# Machine-learning estimates for possibly hypothetical materials

ML-r²SCAN gives a neutral Pt monovacancy (VPt) in SnPt6Ti [P4/mmm] (Pt-rich) a formation enthalpy of 1.01 eV.
ML-r²SCAN predicts that V3Pd on β-Ga2O3(100) has a γ_int of -0.17 J m⁻².
ML-r2SCAN+rVV10 gives amorphous silicon yttrium hafnium oxynitride (Si0.77Y0.17Hf0.06O1.123N0.528) (remark: a learned potential made the glass) a formation energy E_f of -2.49 eV atom⁻¹.
ML-HSE06 + spin-orbit coupling gives the In0.0625Al0.3125Ga0.625As–InP0.125As0.875 heterointerface, strained to InP (110) (remark: this method failed a lab check) a band offset CBM(InAs0.875P0.125) − CBM(In0.0625Al0.3125Ga0.625As) of -0.34 eV.
ML-r2SCAN+rVV10 gives Hf6Co16Ge7 [Fm-3m] a bulk modulus K of 190 GPa.
ML-r2SCAN+rVV10 gives Ni2Si(101) on Ag2GeO3(001) (remark: this method failed a lab check) a work of separation of 2.52 J m⁻².
ML-r2SCAN+rVV10 with HSE06 band edges gives manganese incorporated on the yttrium sublattice in yttrium(III) selenide (Y2Se3) [Fddd, No. 70] (remark: further charges may be stable) a donor level (+1/0) above Ev of 0.43 eV.
ML-r²SCAN gives Sn3Sc2Sr3O12 [Ia-3d] an effective hole mass of 5.5 m0.
ML-r2SCAN+rVV10 predicts that a-Te0.62La0.33As0.05 (remark: a learned potential made the glass) has a formation energy E_f of -1.13 eV atom⁻¹.
ML-r2SCAN+rVV10 predicts that Y3Ge5(001) on Sb2Se3(101) (remark: this method failed a lab check) has a work of separation of 0.99 J m⁻².
ML-r2SCAN+rVV10 with HSE06 band edges predicts that P63mc AlN(10-10) on Pm-3m CsCl(110) has a band offset VBM(AlN) − VBM(CsCl) of 1.57 eV.
ML-r²SCAN predicts that CrCoAu2 [P4/mmm] has a plasma frequency ωp of 4.72 eV.
ML-r2SCAN+rVV10 gives silicon diiodide [C2/c] a ΔEf of -0.25 eV atom⁻¹.
ML-r2SCAN+rVV10 gives Hf(0001) on MgB9N(0001) (remark: this method failed a lab check) a work of separation of 4.44 J m⁻².
ML-HSE06 gives Zr2LaLiN4(111) [Cmcm] (from the bulk band edges) an ionization energy of 3.81 eV.
ML-r2SCAN+rVV10 predicts that single-layer PtSe2 on a RhTe2 electrode has an unrelaxed W_sep of 0.38 J m⁻².
ML-HSE06 + spin-orbit coupling predicts that the Cd0.75Zn0.25Se–MgS heterointerface, strained to ZnS0.0625Te0.9375 (001) (remark: this method failed a lab check) has a band offset VBM(Zn0.25Cd0.75Se) − VBM(MgS) of 1.23 eV.
ML-r2SCAN with HSE06 band edges gives a native Ca interstitial (Ca_i) in TaCa2N3 [C2/c] (remark: further charges may be stable) a donor level (+1/0) above Ev of 2.63 eV.
ML-HSE06 predicts that amorphous Y62Si30Ti8 oxide (remark: a learned potential made the glass) has an estimated band gap Eg including band-tail states of 4.84 eV.
ML-r2SCAN+rVV10 with HSE06 band edges predicts that a N atom occupying a P lattice site (NP) in ordered In0.875Al0.125P [F-43m] (in the growth that favours it most) (remark: further charges may be stable) has an energy of defect formation with the Fermi level at the gap centre of 2.00 eV.
ML-r2SCAN+rVV10 gives Pb(111) on KTaO3(110) (cubic perovskite structure) (remark: this method failed a lab check) a work of separation of 0.39 J m⁻².
ML-r²SCAN gives the Na/Cd2SeTe(110) interface a γ_int of -2.61 J m⁻².
ML-r2SCAN+rVV10 gives KNa3Pr3HoPo8 [Pm] an effective hole mass of 0.49 m0.
ML-HSE06 predicts that amorphous As42Sr40Ti13Sc5 oxide (remark: a learned potential made the glass) has an estimated band gap Eg including band-tail states of 4.72 eV.